Calculated results with some random noise added

approximate HSE06 run on HfO2 (space group Pca21), Y on Hf's site next to a vacancy of O finished: transition level above valence band (+2/+1) = -0.12 eV